| compound | symmetry | functional | absorption cross section per particle volume (C_abs/V) for a small sphere immersed in water, 700 to 1350 nm [μm²/μm³] |
|---|---|---|---|
| Ga2Co3Ni4GePt12 | R-3, rhombohedral | ML-DFT-r2SCAN | 3.7 |
| NdPdGe3 | I4mm, tetragonal | ML-DFT-r2SCAN | 3.8 |
| Sn4TiPd5 | P4/mmm, tetragonal | ML-DFT-r2SCAN | 3.9 |
| ScRu2Ge3 | Cmcm, orthorhombic | ML-DFT-r2SCAN | 5.1 |
| La6Ag5Sb | Immm | ML-DFT-r2SCAN | 6.8 |
| BaSnGe | P3m1, trigonal | ML-DFT-r2SCAN | 3.3 |
| LaCuIn2 | Cmcm, orthorhombic | ML-DFT-r2SCAN | 5.1 |
| NbV3Cr4 | P4/mmm, tetragonal | ML-DFT-r2SCAN | 5.7 |
| Sc3IrIn2 | Cmmm, orthorhombic | ML-DFT-r2SCAN | 5.4 |
| BaYNi2O5 | R-3m | ML-r2SCAN+U | 16 |
| Ti4CO | I41md | ML-DFT-r2SCAN | 5.4 |
| η-carbide-type Ti4Cu2O | - | ML-DFT-r2SCAN | 4.7 |